Estimates, from a fitted model

Columns: ML-estimated band gap [eV]; ML-estimated bulk modulus K [GPa]; ML-estimated thermal conductivity [W/(m K)]; ML-estimated zero-frequency dielectric constant; ML-estimated average atomic volume [Å³ per atom]
ZnEr$_2$Se$_4$ = 1.89 63 2.02 12.3 26.1
TlB$_{0.4}$In$_{0.6}$S$_3$ = 2.09 24.8 0.59 16.6 24.2
Tb$_3$In$_5$Se$_{12}$ = 1.34 53 0.84 19.0 25.8
Rb$_2$Mg$_5$As$_4$ = 1.56 33.3 2.74 12.1 26.4
V$_2$Cu$_3$AsSe$_{11}$ = 0.83 30.5 1.26 11.7 23.3
Rb$_2$MgGeS$_{1.3}$Se$_{2.7}$ [Pmn2$_1$, No. 31] = 2.68 21.3 0.71 7.9 29.6
RbMn0.6Mg0.4IO4 = 3.33 40.9 0.91 8.0 16.77
CaCu2SiTe3.96S0.04 = 1.26 43.1 1.10 13.3 27.2
PbBi$_{0.2}$Sb$_{1.8}$Te$_4$ = 0.23 39.0 0.88 248 32.2
NaYbSb$_2$S$_6$ = 1.31 35.2 0.97 21.7 23.6
MoSi$_{1.88}$Ge$_{0.12}$ = 0.35 205 20.7 46.1 13.55
SnBr3.6Cl0.4 = 3.37 7.7 0.56 5.5 36.9
CaBiO$_2$Br = 3.45 44.8 1.52 14.4 20.1
K$_3$AlSe$_3$ = 3.20 19.5 0.89 7.4 31.6
Se0.95S0.05 = 1.91 14.7 1.06 11.0 27.6
RbC$_2$Br$_9$ = 3.61 8.2 0.73 5.1 31.7
Li$_2$SrSn$_{0.85}$Ge$_{0.15}$S$_4$ = 3.15 39.1 1.95 10.9 21.8
LiSr$_2$O$_3$H = 5.14 60 2.38 13.8 13.16
Sm$_6$NiGe$_{1.88}$Sn$_{0.12}$S$_{14}$ [P6$_3$, No. 173] = 2.00 68 1.03 15.6 21.5
ZrTi$_{1.96}$Mn$_{0.04}$N$_4$ = 1.00 249 4.62 74 10.13
Ce$_4$FeBiO$_9$ = 2.05 120 1.83 25.6 14.96
Sm$_{0.54}$Nd$_{0.46}$ScO$_3$ [Pnma, No. 62] = 5.37 169 2.36 24.0 12.90
LaNb(PbO$_3$)$_2$ = 3.10 86 1.00 101 15.31
GdMn$_2$O$_4$ [R$\bar{3}$m, No. 166] = 1.61 140 2.67 16.1 12.01
PbSe0.92S0.08 = 0.23 52 1.40 254 28.5
LiNb$_{0.35}$Ta$_{0.65}$O$_3$ = 4.07 129 3.53 42.6 10.55
As$_2$S$_{2.88}$Se$_{0.12}$ = 2.34 14.9 1.40 10.7 23.9
K$_3$Eu$_3$Sn$_4$S$_{14}$ = 1.44 29.6 1.23 11.8 26.1
Eu$_2$W$_2$O$_7$ = 1.22 118 2.76 21.2 13.52
In$_{1.84}$Nd$_{0.16}$AuS$_{3.5}$ = 1.73 56 1.10 16.9 22.5
Rb4HfSe4 [F-43c] = 2.77 16.9 0.72 6.5 37.9
Ca$_3$Co$_2$O$_5$F$_2$ = 1.79 111 3.27 13.2 12.05